Output of a DFT surrogate for possibly hypothetical materials.

YHBr2 in P63/mmc / ML-r²SCAN + SOC / valence-band spin-splitting coefficient α 0.000 eV Å
Se28H22Br4S4 in P-1 / ML-r²SCAN + SOC / valence-band spin-splitting coefficient α 0.000 eV Å
trigonal K2Pt(OH)6 in #147 / ML-r²SCAN + SOC / valence-band spin-splitting coefficient α 0.000 eV Å
Si6H14O9 in C2/c / ML-r²SCAN + SOC / valence-band spin-splitting coefficient α 0.000 eV Å
Zn3SeS2 in P-4b2 / ML-r²SCAN + SOC / valence-band spin-splitting coefficient α 0.059 eV Å
tetragonal SrBeAsF in #129 / ML-r²SCAN + SOC / valence-band spin-splitting coefficient α 0.000 eV Å
monoclinic Cu2Al2SeS3 in #5 / ML-r²SCAN + SOC / valence-band spin-splitting coefficient α 0.092 eV Å
monoclinic K2USeO7 in #14 / ML-r²SCAN + SOC / valence-band spin-splitting coefficient α 0.000 eV Å
triclinic Na9ScMo6O24 in #1 / ML-r²SCAN + SOC / valence-band spin-splitting coefficient α 0.061 eV Å
Ag2Cr2TeO6 in C2/m / ML-r²SCAN + SOC / valence-band spin-splitting coefficient α 0.000 eV Å
monoclinic Ca2Ti4O9F2 in #12 / ML-r²SCAN + SOC / valence-band spin-splitting coefficient α 0.000 eV Å
rhombohedral Cs3Y3ZrSe8 in #166 / ML-r²SCAN + SOC / valence-band spin-splitting coefficient α 0.000 eV Å
tetragonal Li6HfAg2F18 in #136 / ML-r²SCAN + SOC / valence-band spin-splitting coefficient α 0.000 eV Å
Ba2MgSnO5 in Cmc21 / ML-r²SCAN + SOC / valence-band spin-splitting coefficient α 0.094 eV Å
tetragonal W3Ni4As4 in #121 / ML-r²SCAN + SOC / valence-band spin-splitting coefficient α 0.161 eV Å
triclinic KLu(IO3)3(OH) in #2 / ML-r²SCAN + SOC / valence-band spin-splitting coefficient α 0.000 eV Å
triclinic KBaVO4 in #1 / ML-r²SCAN + SOC / valence-band spin-splitting coefficient α 0.063 eV Å
monoclinic Sr6Ce2ZrGeP10 in #12 / ML-r²SCAN + SOC / valence-band spin-splitting coefficient α 0.000 eV Å
tetragonal LiCrSb4O8 in #117 / ML-r²SCAN + SOC / valence-band spin-splitting coefficient α 0.056 eV Å
monoclinic Rb2UTeO7 in #14 / ML-r²SCAN + SOC / valence-band spin-splitting coefficient α 0.000 eV Å
tetragonal TlPdPS4 in #140 / ML-r²SCAN + SOC / valence-band spin-splitting coefficient α 0.000 eV Å
Ba2Sr2As2O in Cmc21 / ML-r²SCAN + SOC / valence-band spin-splitting coefficient α 0.146 eV Å
rhombohedral magnesium trifluoromethanesulfonate in #148 / ML-r²SCAN + SOC / valence-band spin-splitting coefficient α 0.000 eV Å
LiAl2AsTe2 in I-4m2 / ML-r²SCAN + SOC / valence-band spin-splitting coefficient α 0.100 eV Å
C15H14Br2O2Ge in P-1 / ML-r²SCAN + SOC / valence-band spin-splitting coefficient α 0.000 eV Å
tetragonal CsPdPSe4 in #140 / ML-r²SCAN + SOC / valence-band spin-splitting coefficient α 0.000 eV Å
triclinic N14H16O in #2 / ML-r²SCAN + SOC / valence-band spin-splitting coefficient α 0.000 eV Å
orthorhombic K2Li4Mg3S12Br3 in #31 / ML-r²SCAN + SOC / valence-band spin-splitting coefficient α 0.046 eV Å
Bi8S8I3Br4Cl in Cmc21 / ML-r²SCAN + SOC / valence-band spin-splitting coefficient α 0.236 eV Å
monoclinic (NH4)2O5 in #14 / ML-r²SCAN + SOC / valence-band spin-splitting coefficient α 0.000 eV Å
TlCaClBr2 in Cm / ML-r²SCAN + SOC / valence-band spin-splitting coefficient α 0.140 eV Å
monoclinic CsScZnSbF9 in #3 / ML-r²SCAN + SOC / valence-band spin-splitting coefficient α 0.064 eV Å